Estimates, from a fitted model

# ML-estimated highest phonon frequency [cm-1]; ML-estimated volume per atom [Å³/atom]; ML-estimated formation enthalpy per atom [eV/atom]; ML-estimated thermal conductivity [W/(cm K)]
KNa₃AlH₁₁Ru 1792, 11.96, -0.30, 0.018
EuFe₂B₄C₃O₁₅ 1695, 10.63, -2.2, 0.042
KRb2In0.6Sc0.4F6 (Fm-3m) 533, 18.53, -3.2, 0.012
Yb(AlN)₂ 683, 12.58, -1.4, 0.09
NaTiGe₂O₆ 902, 12.04, -2.4, 0.036
BaAg₂W₃O₁₁ 950, 14.03, -2.1, 0.012
Tl2Mg3Se4 293, 25.9, -1.1, 0.010
NiS₁.₈₄Se₀.₁₆ 456, 15.70, -0.42, 0.041
Co₂SO₄ 1021, 11.80, -1.4, 0.029
Tl2IrO3 586, 16.77, -0.8, 0.022
CaZn₀.₂₅Hg₀.₇₅F₄ 436, 13.42, -3.0, 0.014
LiHo2FeS3O10 1092, 13.20, -2.3, 0.021
LiBrF₆ 633, 13.42, -1.4, 0.012
ScAgSb₂ 195, 22.4, -0.57, 0.21
ZnCu₃Ti₄O₁₂ 743, 9.96, -2.4, 0.031
Ca₂MgV₆Se₃O₂₄ 999, 13.55, -2.2, 0.019
Eu₆P₂S₄N₅Cl₅ 776, 20.0, -1.8, 0.025
Sc₁.₈₈Bi₀.₁₂O₃ 722, 12.01, -3.7, 0.062
Ba₃PO₅F 1039, 16.93, -3.3, 0.013
FeCoVO₄F 842, 11.41, -2.1, 0.033
LaRh₆ 256, 16.90, -0.21, 0.25
Cu2Fe(BrO)2 (I4/mmm) 643, 17.90, -0.9, 0.032
Nd₇Ti₂As₃O₂₂ 860, 13.23, -3.1, 0.018
In₀.₉₆As₀.₀₄ 135, 26.4, -0.04, 0.28